However they are worded, all statements below give machine-learned estimates of the named method's results, not calculations or measurements. Some random noise has been added.

This section concerns Te occupying one Si site where PdTe2 meets SiGe(110) (remark: an idealized interface), whose segregation energy (dopant energy at the best interface site minus that inside the semiconductor) in surrogate r2SCAN is about -1.7 eV.
The surrogate r2SCAN value of the interface segregation energy for an interface between V3Ge and SiGe(001) containing Sb occupying one Si site (remark: an idealized interface) is about -1.9 eV.
For the neutral complex binding energy of a defect pair in SiGe (F-43m) with an interstitial Nb atom next to a single Ta atom replacing Si, surrogate HSE06 yields 1.6 eV.
For the pair binding strength (energy by which the neutral pair lies below its separate neutral constituents) of Sb on the Hf sublattice in the first coordination shell of the V_Si defect in HfSiO4 (I41/amd), surrogate HSE06 yields 4.4 eV.
Surrogate r2SCAN | interstitial Ta at the interface between WSi2 and SiGe(001) (remark: an idealized interface) | solute segregation energy (energy with the dopant at its preferred interface site less that with it in the semiconductor) | about -2.62 eV
Surrogate r2SCAN predicts the solute segregation energy (energy with the dopant at its preferred interface site less that with it in the semiconductor) for the Ag interstitial where amorphous Ta0.7Ga0.3O2.2 meets Si(001) (remark: an idealized interface; a learned potential made the glass) to be -0.8 eV.
Density functional theory with surrogate HSE06 puts the interstitial detachment energy (cost of moving the added interstitial far from the cluster, all species neutral) for a single Cr interstitial trapped by a single Be4V defect in Ge (Fd-3m) at 1.1 eV.
